Crystal & Symmetry & Method & Poisson's ratio ν \\
\hline
ZnAgTi$_{2}$ & R$\bar{3}$m, No. 166 & ML-r²SCAN & 0.33 \\
Au$_{3}$Pd$_{8}$GaZn$_{8}$Hf$_{4}$ & P$\bar{3}$m1, No. 164 & ML-r²SCAN & 0.41 \\